The following values are all machine-learning estimates of the named functional's results, rather than calculations or measurements. Some random noise has been added.

Based on ML-HSE06, the binding energy (cost of moving the two defects far apart, all species neutral) for the first-neighbour pair formed by Y occupying one Si site and one Cr atom in an interstitial position in SiGe, ordered as zinc blende (the real alloy is random) is estimated at 1.9 eV.
[ML-HSE06] The defect-pair binding energy (all species neutral, positive for attraction) for one W atom in place of a host Si atom as a nearest neighbour of Cu on the Ge sublattice in SiGe is about 1.47 eV.
The table lists the ML-HSE06 pair binding strength (energy by which the neutral pair lies below its separate neutral constituents) for monolayer WSe2 containing an added Ti atom on top of the layer and the Si-on-Se substitution as nearest neighbours as 2.29 eV.
For substitutional P on the S site immediately neighbouring the C_S substitutional defect in zinc-blende ZnS, the pair binding energy (energy of the isolated neutral defects minus that of the neutral pair) at the ML-HSE06 level of theory is 0.68 eV.
Using ML-HSE06, we find that the binding energy (separated minus paired, all defects neutral) for Si substituting for La and substitutional Au on the Al site side by side in LaAlO3 is about 4.13 eV.
If ML-r2SCAN is used for Se substituting for Si in the interfacial region of Pd/Si(001) (remark: an idealized interface), the resulting dopant segregation energy (positive if the dopant prefers the semiconductor interior to every interface site) is -2.1 eV.
Method: ML-r2SCAN; property: segregation energy (best interface site versus semiconductor bulk, negative values favour pile-up); structure: the Hf interstitial at the boundary between Ge(001) and a film of amorphous Ho0.7Si0.3O1.41N0.16 (remark: an idealized interface; a learned potential made the glass); value: -7.8 eV.
For reference, the ML-r2SCAN impurity-modified work of separation for NaCl(110) (rock salt structure) coated with Fe(110), with a sheet density of 7.6e14 N atoms per cm² at the boundary (remark: not checked against measurements) is 0.3 J/m2.
The entry for La at a site normally held by Mg in the first coordination shell of interstitial Cu in rock-salt MgO (remark: all defects neutral) records the ML-HSE06 defect-defect binding energy as about 0.7 eV.
For reference, the ML-HSE06 binding energy (drop in energy from two distant neutral defects to one neutral pair) for the nearest-neighbour configuration of a single Ca atom replacing Zn and Zr on the Zn sublattice in InGaZnO4 (P2/m) is about 0.4 eV.
Based on ML-HSE06, the neutral-pair binding energy (positive when the pair is more stable than its separate neutral parts) for substitutional H on the Mo site directly beside an extra O atom on the monolayer in monolayer MoTe2 is estimated at 1.5 eV.
